Surrogate-model predictions

Within ML-HSE06, B occupying one Si site next to Be at a site normally held by Si in α-quartz SiO2 is found to have a reaction energy gain for B_Si(-1) + Be_Si(-2) → B_Si–Be_Si(-3) of -2.03 eV.
Within ML-estimated HSE06, one Al atom in place of a host Zr atom paired with substitutional Ag on the Zr site at nearest-neighbour distance in monoclinic ZrO2 (remark: shallow levels aren't counted) is found to have a transition level above valence band (0/-1) of 1.09 eV.
Within ML-predicted HSE06, a complex of C on the O site and W at a Ga site in β-Ga2O3 is found to have a binding energy (positive if they attract) (between neutral defects) of 1.54 eV.
A Zn_Ge substitution beside boron at a germanium site in diamond-cubic Ge [Fd-3m] was studied in ML-HSE06, where its binding energy in the neutral charge state equals -0.6 eV.
A single Ca atom replacing Ti in the first coordination shell of the K-on-Ti substitution in rutile TiO2 was studied in ML-predicted HSE06, where its reaction energy gain for Ca_Ti(-2) + K_Ti(-1) → Ca_Ti–K_Ti(-3) equals 0.3 eV.
Interstitial Li next to interstitial N in monoclinic HfO2 was studied in ML-predicted HSE06 (remark: shallow levels aren't counted), where its energy of the 0/-2 transition above the valence band top equals 3.43 eV.
Within ML-estimated HSE06, W on B's site next to a vacancy of N in h-BN [P63/mmc] is found to have a binding energy for W_B(+1) + v_N(+1) → W_B–v_N(+2) of 2.2 eV.
Ti on Ga's site next to Y on Ga's site in wurtzite GaN was studied in estimated HSE06, where its energy lowering upon pairing, Ti_Ga(+1) + Y_Ga(0) → Ti_Ga–Y_Ga(+1) equals 0.17 eV.